Estimated by a model fitted to DFT

zircon-type hafnium orthosilicate, Al(Si)–B(Si) center by ML-predicted HSE06 => complex binding energy for (Al(Si)-B(Si))⁰ from Al(Si)⁻¹ + B(Si)⁺¹ (energy cost of separating the pair) 1.09 eV
4H-silicon carbide, P(Si)–Pt(C) center by surrogate HSE06 => complex binding energy for (P(Si)-Pt(C))⁰ from P(Si)⁺¹ + Pt(C)⁻¹ (energy cost of separating the pair) 1.43 eV
2H-tungsten diselenide (P6₃/mmc, #194), Zn(W)–Mnᵢ center by ML-predicted HSE06 => complex binding energy for (Zn(W)-Mnᵢ)⁺¹ from Zn(W)⁻¹ + Mnᵢ⁺² (energy cost of separating the pair) 2.55 eV
wurtzite GaN (P63mc), C on N's site next to Ni on Ga's site by ML-predicted HSE06 => complex binding energy for (C(N)-Ni(Ga))⁻¹ from C(N)⁻¹ + Ni(Ga)⁰ (energy cost of separating the pair) 0.53 eV
β-gallium(III) oxide, Lu(Ga)–Nb(Ga) center by surrogate HSE06 => complex binding energy for Fermi level at the host's own trapped hole's level (energy cost of separating the pair) 0.13 eV
germanium, Au(Ge)–In(Ge) center by surrogate HSE06 => complex binding energy for (Au(Ge)-In(Ge))⁻² from Au(Ge)⁻¹ + In(Ge)⁻¹ (energy cost of separating the pair) 0.36 eV
wurtzite AlN (P63mc), Sn on Al's site next to interstitial vanadium (V, which isn't a vacancy) by estimated HSE06 => complex binding energy for neutral defects (energy cost of separating the pair) 1.64 eV
monoclinic ordered Hf₀.₅Zr₀.₅O₂ (Pc, #7), Al(Zr)–Be(Hf) center, ordered alloy by surrogate HSE06 => complex binding energy for neutral defects (energy cost of separating the pair) 1.29 eV
monoclinic hafnia (P2₁/c, #14), Ni(Hf)–Sc(Hf) center by surrogate HSE06 => complex binding energy for (Ni(Hf)-Sc(Hf))⁻³ from Ni(Hf)⁻² + Sc(Hf)⁻¹ (energy cost of separating the pair) -0.3 eV
tetragonal STO (I4/mcm, #140), Ge(Ti)–V(O) center by ML-HSE06 => complex binding energy for Fermi level at the host's own trapped hole's level (energy cost of separating the pair) 0.07 eV
sinoite (disilicon dinitride oxide), Y(Si)–Crᵢ center by surrogate HSE06 => complex binding energy for (Y(Si)-Crᵢ)⁻¹ from Y(Si)⁻¹ + Crᵢ⁰ (energy cost of separating the pair) 0.57 eV
cubic carbon (Fd3̄m, #227), Mg(C)–Oᵢ center by estimated HSE06 => complex binding energy for Fermi level at the conduction band minimum (energy cost of separating the pair) -0.49 eV